# Learned estimates of DFT results for real and hypothetical materials (not first-principles results)

At the ML-r2SCAN+rVV10 with HSE06 band edges level, Fm-3m TbAs(100) on Fm-3m LuN(100) (remark: this method failed a lab check; 4f levels left out) shows an electron barrier height of 0.27 eV.

According to ML-r2SCAN with HSE06 band edges, Mo substituting for Nb in CsUNbO6 (P2_1/c) (in the growth that favours it most) (remark: further charges may be stable) has a defect formation energy at mid-gap of -0.89 eV.

According to ML-DFT-r2SCAN, the (310) surface of Pt2GaAl (Fm-3m) has a surface formation energy of 1.06 J/m².

According to ML-r2SCAN+rVV10, Rb2La3Mg9Te12S (Immm) has a predicted band gap Eg of 0.00 eV.

According to ML-DFT-r2SCAN, a-Nb29Sb17Se54 (remark: a learned potential made the glass) has a zero-frequency dielectric constant of 20.6.

At the ML-DFT-r2SCAN level, RbSrHf6N9 (C2) shows a formation energy from the elements of -1.70 eV per atom.

According to ML-DFT-r2SCAN, the (100) surface of HfPt2Zn (Pmmn) has a vacuum work function of 4.51 eV.

According to ML-DFT-HSE06, a native Mo interstitial in Sr3MoN4 (Pmn2_1) (remark: further charges may be stable) has a (0/+) thermodynamic transition level above the valence band edge of 2.52 eV.

At the ML-DFT-r2SCAN level, Y2MnIr4Ga3 (P-4m2) shows a predicted band gap Eg of 0.00 eV.

At the ML-r2SCAN+rVV10 with HSE06 band edges level, Se vacancy in In3SbSe6 (P-1) (remark: further charges may be stable) shows a (−/0) thermodynamic transition level above the valence band edge of 1.29 eV.

According to ML-r2SCAN+rVV10, Sr8PtGa2 (P4_122) has a Drude plasma frequency of 1.44 eV.

At the ML-DFT-r2SCAN level, Mg in Cu at 900 K shows a grain-boundary segregation free energy ΔG_seg of -0.44 eV.

According to an ML model of a dielectric-dependent hybrid with spin–orbit coupling, the interface of SrxPb1−xTiO3 (x = 0.5) with SrTiO3 grown on KTa0.5Sb0.5O3(001) (remark: this method failed a lab check) has a valence-band edge of the first layer above that of the second layer of 0.71 eV.

At the ML-DFT-r2SCAN level, the neutral B vacancy in TaCrB3 (Cmcm) (B-rich) shows a ΔEf of 1.27 eV.

According to ML-DFT-r2SCAN, Ra2In17 (R-3m) has a formation energy from the elements of -0.19 eV per atom.

According to ML-r2SCAN+rVV10 with HSE06 band edges, the Ag(100)/1L-WSi2N4 contact (remark: this method failed a lab check) has an electron barrier height of 0.61 eV.

According to ML-DFT-r2SCAN, a barium monosilicide(211) slab (Pnma) has a vacuum work function of 2.38 eV.

According to ML-r2SCAN+rVV10, a Pb(001) coating on Ti2N(110) (anti-rutile type) (remark: this method failed a lab check) has an interface separation energy of 2.22 J/m².

At the ML-DFT-r2SCAN level, SrPtO3 (Pnma) shows a direction-averaged coefficient of linear thermal expansion (CLTE) at room temperature of 7.5 ppm/°C.

According to ML-DFT-r2SCAN, a La7VCr2Sn7Ge7(10-14) slab (R-3m) has a vacuum work function of 3.60 eV.

According to ML-DFT-r2SCAN, Mg4Ga5Cu6Sn4Pt3 (P4/mmm) has a G of 36.2 GPa.

At the ML-r2SCAN+rVV10 level, La3RhBi (Cmcm) shows a Drude plasma frequency of 2.27 eV.

According to ML-DFT-r2SCAN, Cd/Ba site exchange in Ba3Cd2 (R-3) (charge: 0) has an E_f (close antisite pair) of 1.14 eV.

According to ML-r2SCAN with HSE06's shift, amorphous 76.5ZrO2-18.5Ta2O5-4.9Nb2O5 (mol%) (remark: a learned potential made the glass; this method failed a lab check) has a predicted Tauc gap energy ET of 4.64 eV.